## lutetium indium zirconium nitride (LuInZr2N2) [No. 194]
ML-DFT (r2SCAN) results
estimated VBM–CBM gap: 0.00 eV

## barium rhodium antimonide (Ba2RhSb) [No. 160]
ML-r²SCAN+rVV10 results
ωp: 1.94 eV